Machine-learning estimates, not calculations

| compound | symmetry | system | method | remark | result |
|---|---|---|---|---|---|
| rhombohedral LaAlO3 | R-3c | Sc on La's site next to interstitial Cl | ML-predicted HSE06 | shallow levels aren't counted | transition level above valence band (0/-1) 3.24 eV |
| monoclinic ordered Hf0.5Zr0.5O2 | Pc | In-W pair (InHf–WHf), ordered arrangement of the alloy atoms | surrogate HSE06 | shallow levels aren't counted | transition level above valence band (-1/-2) 4.86 eV |